Surrogate-model predictions

We ran ML-estimated r2SCAN+rVV10 on Pm-3m Ti3InN(100) on Fm-3m TbAs(100) and found that its ideal work of separation is 2.8 J m⁻².
When Pbcn Mo2C(010) on Cmcm YSi(010) is calculated with ML-estimated r2SCAN+rVV10, the ideal work of separation is 2.8 J m⁻².
When P2_13 RhSi(110) on P6_3/mmc Tc(0001) is calculated with ML-estimated r2SCAN+rVV10, the ideal work of separation is 4 J m⁻².
We ran ML-estimated r2SCAN+rVV10 on I4_1md NbP(101) on P-3m1 La2O2S(0001) (remark: this method failed a lab check: work of separation) and found that its ideal work of separation is 1.3 J m⁻².
When Fd-3m ZrMo2(111) on R-3m PtTe(0001) is calculated with ML-estimated r2SCAN+rVV10, the ideal work of separation is 2.5 J m⁻².
We ran ML-estimated r2SCAN+rVV10 on Cmcm SrSn(111) on I4_1/a CaWO4(101) (remark: this method failed a lab check: work of separation) and found that its ideal work of separation is 0.6 J m⁻².
We ran ML-estimated r2SCAN+rVV10 on R-3m Pt2Te3(0001) on P6/mmm YSi2(10-10) and found that its ideal work of separation is 0.5 J m⁻².
We ran ML-estimated r2SCAN+rVV10 on Fm-3m Th(100) on P6_3/mcm Nb5N6(0001) and found that its ideal work of separation is 2.9 J m⁻².
We ran ML-estimated r2SCAN+rVV10 on P4/mbm Hf3Si2(111) on Im-3m Mo(110) and found that its ideal work of separation is 4.4 J m⁻².
We ran ML-estimated r2SCAN+rVV10 on Pm-3m Pd3Sn(110) on I4/mmm Rb2HgO2(001) (remark: this method failed a lab check: work of separation) and found that its ideal work of separation is 0.5 J m⁻².
We ran ML-estimated r2SCAN+rVV10 on P6/mmm TiB2(0001) on Pm-3n Nb3Sn(110) and found that its ideal work of separation is 6.3 J m⁻².
We ran ML-estimated r2SCAN+rVV10 on R-3m Ti5Al2C3(0001) on R-3m MoB2(10-14) and found that its ideal work of separation is 4.8 J m⁻².
When Fm-3m InTe(110) on Fd-3m LaMg2(111) is calculated with ML-estimated r2SCAN+rVV10, the ideal work of separation is 1.9 J m⁻².
We ran ML-estimated r2SCAN+rVV10 on P-3m1 NiTe2(0001) on Pn-3m Ag2O(110) (remark: this method failed a lab check: work of separation) and found that its ideal work of separation is 1 J m⁻².
When Fd-3m ZrMo2(110) on P6/mmm HfB2(10-11) is calculated with ML-estimated r2SCAN+rVV10, the ideal work of separation is 4.5 J m⁻².
We ran ML-estimated r2SCAN+rVV10 on Pm-3m AuZn(110) on Fm-3m LaMg3(110) and found that its ideal work of separation is 2.5 J m⁻².